Q: What does ML-r2SCAN meta-GGA give for a (01-12) slab of rhombohedral PdCd2O3 in R-3m (from the bulk band edges)?
A: The valence band maximum below the vacuum level is 4.66 eV.

Task: estimate the ML-r²SCAN+rVV10 result for the (010) surface of Cs2Cu3GaS4 in Ibam (from the bulk band edges).
Answer: valence band maximum below the vacuum level 3.18 eV

Q: What does ML-r2SCAN meta-GGA give for a (001) slab of orthorhombic Dy3Ga4Se6S6 in Pnma (from the bulk band edges) (remark: 4f levels left out)?
A: The valence band maximum below the vacuum level is 5.96 eV.

Task: estimate the ML-HSE06 hybrid DFT result for a (110) slab of orthorhombic Cu2HgGeS4 in Pmn21 (from the bulk band edges).
Answer: valence band maximum below the vacuum level 5.51 eV

Q: What does ML-r2SCAN meta-GGA give for a (001) slab of monoclinic K2Ag(SGeN)3 in P21/c (from the bulk band edges)?
A: The valence band maximum below the vacuum level is 4.65 eV.

Q: What does ML-r2SCAN meta-GGA give for a (10-11) slab of rhombohedral Ca4In2Te5 in R-3m (from the bulk band edges)?
A: The valence band maximum below the vacuum level is 3.78 eV.

Task: estimate the ML-r²SCAN+rVV10 result for a (201) slab of monoclinic Sb4SeS5 in C2/m (from the bulk band edges).
Answer: valence band maximum below the vacuum level 5.43 eV

Task: estimate the ML-r2SCAN meta-GGA result for a (102) slab of tetragonal BeZnPo2 in I-42d (from the bulk band edges).
Answer: valence band maximum below the vacuum level 4.82 eV

Q: What does ML-HSE06 hybrid DFT give for a (110) slab of orthorhombic Ba2ScGaO5 in Imma (from the bulk band edges)?
A: The valence band maximum below the vacuum level is 4.83 eV.

Q: What does ML-HSE06 hybrid DFT give for the (241) surface of Au3VO4 in Cmmm (from the bulk band edges)?
A: The valence band maximum below the vacuum level is 5.91 eV.

Q: What does ML-r²SCAN+rVV10 give for a (001) slab of monoclinic K2MnHf2Se6 in C2/m (from the bulk band edges)?
A: The valence band maximum below the vacuum level is 2.19 eV.

Task: estimate the ML-r2SCAN meta-GGA result for a (100) slab of orthorhombic Ca2ZnSnO5 in Cmc21 (from the bulk band edges).
Answer: valence band maximum below the vacuum level 5.50 eV

Q: What does ML-r2SCAN meta-GGA give for a (100) slab of orthorhombic CsAgS in Pnma (from the bulk band edges)?
A: The valence band maximum below the vacuum level is 3.51 eV.

Q: What does ML-r2SCAN meta-GGA give for the (10-1) surface of SrCa(CO3)2 in P21/m (from the bulk band edges)?
A: The valence band maximum below the vacuum level is 6.20 eV.

Task: estimate the ML-HSE06 hybrid DFT result for the (101) surface of TlLiO in P4/nmm (from the bulk band edges).
Answer: valence band maximum below the vacuum level 4.36 eV

Q: What does ML-r2SCAN meta-GGA give for a (01-12) slab of rhombohedral Cs4CdGa4P4Pd2Se5 in R3m (from the bulk band edges)?
A: The valence band maximum below the vacuum level is 3.77 eV.